Machine-learning estimates, not calculations

- c-BN, In on B's site next to interstitial Ni: ML-HSE06 pair binding energy at total charge -2 1.11 eV
- rutile GeO2, Mg on Ge's site next to interstitial Na: ML-predicted HSE06 binding energy of the pair in charge state +1 0.48 eV
- monoclinic HfO2 [P21/c], Y substituting for Hf adjacent to interstitial N: ML-predicted HSE06 charge-conserving binding energy for Y_Hf(-1) + N_i(+1) → Y_Hf–N_i(0) 0.56 eV
- zinc-blende GaAs, nearest-neighbour configuration of Sb at a site normally held by Ga and a vacancy on the As sublattice: ML-predicted HSE06 binding energy of the pair in charge state -1 1.88 eV
- alpha-Al2O3, complex of Na in place of one Al atom and a V_Al vacancy: ML-predicted HSE06 binding energy (attraction positive) for Na_Al(0) + v_Al(+1) → Na_Al–v_Al(+1) 2.06 eV
- monoclinic ZrO2, one W atom in place of a host Zr atom and Ge occupying one Zr site side by side: surrogate HSE06 charge-conserving binding energy for Ge_Zr(-2) + W_Zr(0) → Ge_Zr–W_Zr(-2) 0.09 eV
- alpha-quartz SiO2, Si_O-O_i pair: estimated HSE06 defect-pair binding energy for Si_O(+3) + O_i(+1) → Si_O–O_i(+4) 5.06 eV
- zinc-blende SiGe [F-43m], Ru_Si substitution next to a sulfur atom occupying a silicon site, an ordered alloy: surrogate HSE06 binding energy (positive if they attract) (between neutral defects) 0.54 eV
- rhombohedral LaAlO3, Al_O-Ca_La pair: ML-estimated HSE06 binding energy for Al_O(+1) + Ca_La(-1) → Al_O–Ca_La(0) 0.71 eV
- HfZrO4 [Pc], complex of lithium on the hafnium site and tantalum at a hafnium site, an ordered alloy: ML-predicted HSE06 binding energy of the complex formed via Li_Hf(-1) + Ta_Hf(+1) → Li_Hf–Ta_Hf(0) 0.43 eV
- wurtzite AlN [P63mc], La at a site normally held by Al directly beside Ta on the Al sublattice: estimated HSE06 binding energy (positive if they attract) (La_Al(0) + Ta_Al(-1) → La_Al–Ta_Al(-1)) 0.59 eV
- β-Ga2O3, C-on-O substitution and one Cd atom in place of a host Ga atom on neighbouring sites: ML-HSE06 complex binding energy for total charge 0 0.79 eV
- anatase TiO2, arsenic atom occupying a titanium site next to a lithium interstitial: estimated HSE06 binding energy for all-neutral constituents 0.81 eV
- alpha-GaN, nearest-neighbour configuration of B substituting for Ga and an extra Cr atom between lattice sites: ML-HSE06 binding energy (positive if they attract) (B_Ga(0) + Cr_i(+3) → B_Ga–Cr_i(+3)) 1.28 eV
- wurtzite BeO [P63mc], Ga_Be-Li_Be complex: estimated HSE06 E_B (neutral) 7.6 eV
- zinc-blende CdTe, selenium in place of one tellurium atom next to a copper interstitial: surrogate HSE06 binding energy of the pair in charge state +1 0.09 eV